All results below come from a machine-learned surrogate that estimates what the named method would give; none is a calculation or measurement. Some random noise has been added.

The ML-r2SCAN+rVV10 result for the relaxed separation energy per unit area of Ce(111) on TiSi2(111) (C54 structure) with Cl at an areal density of 2.2 nm^-2 between them (remark: this method has passed no lab check, and failed one on pairs that react) is 2.30 J/m².
Property: binding energy; system: a pair of adjacent defects in monolayer MoSe2 comprising the Bi-on-Se substitution and the P-on-Mo substitution (remark: all defects neutral); ML-HSE06 value: about 1.4 eV.
For one Pt atom in place of a host Ge atom immediately neighbouring interstitial O in Ge (Fd-3m), the ML-HSE06 pairing energy (isolated neutral defects minus neutral pair, positive if bound) is 0.5 eV.
In ML-r2SCAN+rVV10, the work of separation (relaxed separated slabs minus the joined interface, per unit area, with the impurity on its preferred side) associated with Ru(0001) on HfO2(-111) (baddeleyite structure) with an amount of H equivalent to 0.43 ML trapped beneath the film (remark: this method failed a lab check: a work of adhesion's change between two substrates) is 0.8 J/m².
If ML-HSE06 is used for the Au_Sc substitutional defect with one Mo atom in an interstitial position as its nearest neighbour in Sc2O3 (remark: all defects neutral), the resulting pair binding energy is 4.9 eV.
In ML-HSE06, the neutral-pair binding energy (positive when the pair is more stable than its separate neutral parts) associated with the Cd_Te substitutional defect and one In atom in place of a host Te atom on neighbouring sites in monolayer MoTe2 is 1.2 eV.
For reference, the ML-HSE06 defect binding energy (pair and separate parts all uncharged, positive means bound) for the Co_i defect captured by the O vacancy in HfO2 (Pca21) is 1.5 eV.
With exchange and correlation described by ML-HSE06, the neutral complex binding energy for the O monovacancy and H occupying one O site in adjacent positions in the anatase TiO2 lattice is 0.1 eV.
